- Hf4BN (P4122): ML-r²SCAN B0 164 GPa
- Cu (001)/Zr-terminated SrZrO3 (101) stack: ML-r2SCAN+rVV10 with HSE06 band edges n-type SBH 1.90 eV
- Cd2Si2AsP3 (C2), In substituting for Cd: ML-r2SCAN with HSE06 band edges (remark: further charges may be stable) donor level (+1/0) above Ev 1.90 eV
- AuSnNb2S4 (P312): ML-GGA-PBEsol B0 88 GPa
- cesium rubidium vanadium sulfide Cs3Rb3V2S8 (P21/c): ML-r2SCAN+rVV10 heat of formation -1.41 eV per atom
- scandium zinc silicide ScZn2Si2 (I4/mmm): ML-GGA-PBEsol electrical resistivity at 300 K 18.1 uOhm cm
- copper cadmium gallium sulfide CuCdGaS3 (Cm), In substituting for Cd: ML-r2SCAN with HSE06 band edges (remark: further charges may be stable) donor level (+1/0) above Ev 1.37 eV
- 1L MoSe2 in contact with Mg (10-10): ML-r2SCAN+rVV10 with HSE06 band edges (remark: this method failed a lab check) n-type SBH 0.50 eV
- MnFeCo2 (P4/mmm), (001) surface: an ML model of the study of adsorption in HSE06 (starting from r2SCAN's structures) DFT-HSE06 adsorption energy of atomic oxygen -0.94 eV
- amorphous W–Sr–As (39 at.% W, 26 at.% Sr and 35 at.% As): ML-r²SCAN (remark: a learned potential made the glass) static k value 16.1
- Sc8FeCu2 (C2/m): ML-r²SCAN plasma frequency 1.39 eV
- I4/mmm Sr2ZnN2(001) on Fd-3m C(100): ML-r2SCAN+rVV10 (remark: this method failed a lab check) work of separation W_sep 1.19 J/m2
- Fe3Zn3B (Pm), (101) surface: ML-r²SCAN work function φ 4.43 eV
- CaLa2Ag6 intermetallic (P6/mmm): ML-r²SCAN predicted energy band gap 0.00 eV
- amorphous Ge–As–Se (64 at.% Ge, 26 at.% As and 10 at.% Se): ML-r2SCAN+rVV10 (remark: a learned potential made the glass) material density 5.09 g/cc
- sodium zinc phosphide Na4ZnP2 (R-3m), (10-17) slab: ML-r2SCAN+rVV10 ionization potential 3.15 eV